Crystal	Symmetry	Theory	Electron-phonon resistivity at 300 K [μΩ cm]
Gd2Co2GaC	Fmm2	ML-DFT-r2SCAN	68
Zr4Ga4As3N6	I4/m	ML-DFT-PBEsol	41.7
MgGa5	P6/mmm	ML-DFT-r2SCAN	14.1
TaPdZn2	P4/mmm	ML-DFT-r2SCAN	11.5
Zr2Ir3Dy	Cmmm	ML-DFT-r2SCAN	21.5
Ti8Si	Fmmm	ML-DFT-r2SCAN	130
Er4Ni3Rh	P-1	ML-DFT-r2SCAN	32.1
Hf3In4Ge2B3	P1	ML-DFT-r2SCAN	22.7
Sr5UN4	Pnnm	ML-PBEsol+SOC	63
TiCo3	P63/mmc	ML-DFT-r2SCAN	40.1
PuSc10Bi4Sb	P6422	ML-DFT-PBEsol	141
Ba3Pd2In2	Immm	ML-DFT-r2SCAN	85
Ba4Mg7In10Au	C2/m	ML-DFT-r2SCAN	49
SnPd3	Pmmn	ML-PBEsol+SOC	10.0
MgNi3B2	P6222	ML-DFT-PBEsol	34.7
Ca3Pt4	R-3	ML-DFT-r2SCAN	33.2